Surrogate-model predictions

At the surrogate r²SCAN+rVV10 level, tetragonal V₈N(100)/rock-salt HoAs(100) shows an interfacial work of separation of 2.87 J m-2.
According to surrogate r²SCAN+rVV10, stannite Ag₂ZnSnS₄(001)/hexagonal InN(10-10) has an interfacial work of separation of 0.93 J m-2.
According to surrogate r²SCAN+rVV10, trigonal Te(10-10)/cubic LaAlO₃(110) has an interfacial work of separation of 0.36 J m-2.
At the surrogate r²SCAN+rVV10 level, tetragonal TaP(103)/anti-Ruddlesden–Popper Ca₄Bi₂O(001) (remark: this method failed a lab check: work of separation) shows an interfacial work of separation of 0.95 J m-2.
At the surrogate r²SCAN+rVV10 level, tetragonal ZrAl₃(001)/cubic Ge(111) (remark: this method failed a lab check: work of separation) shows an interfacial work of separation of 2.07 J m-2.
At the surrogate r²SCAN+rVV10 level, P4/mmm TaRu(111) on P-3m1 Pd3P2S8(0001) (remark: this method failed a lab check: work of separation) shows an interfacial work of separation of 1.26 J m-2.
At the surrogate r²SCAN+rVV10 level, orthorhombic ZrSi(010)/cubic InP(100) (remark: this method failed a lab check: work of separation) shows an interfacial work of separation of 2.17 J m-2.
According to surrogate r²SCAN+rVV10, fluorite-type PtIn₂(111)/rutile RuO₂(100) has an interfacial work of separation of 1.23 J m-2.
At the surrogate r²SCAN+rVV10 level, I4/mcm Cr5B3(001) on Fm-3m Ir(100) shows an interfacial work of separation of 7.12 J m-2.
At the surrogate r²SCAN+rVV10 level, Fm-3m Yb(111) on Pnma NiGe(101) shows an interfacial work of separation of 2.65 J m-2.
According to surrogate r²SCAN+rVV10, tetragonal Sn(101)/tetragonal CuInSe₂(101) (remark: this method failed a lab check: work of separation) has an interfacial work of separation of 0.73 J m-2.
According to surrogate r²SCAN+rVV10, hexagonal SrAg₅(0001)/β-Zr₂N₂S(0001) (remark: this method failed a lab check: work of separation) has an interfacial work of separation of 1.17 J m-2.
At the surrogate r²SCAN+rVV10 level, trigonal PtSe₂(0001)/cubic TmAu(111) shows an interfacial work of separation of 2.09 J m-2.
At the surrogate r²SCAN+rVV10 level, orthorhombic Co₂Si(001)/rhombohedral Bi₂Se₃(0001) (remark: this method failed a lab check: work of separation) shows an interfacial work of separation of 1.42 J m-2.
According to surrogate r²SCAN+rVV10, tetragonal Pd₄Se(100)/trigonal Ti₆O(0001) has an interfacial work of separation of 5.34 J m-2.
According to surrogate r²SCAN+rVV10, orthorhombic ScSi(010)/orthorhombic FeAl₆(001) has an interfacial work of separation of 2.13 J m-2.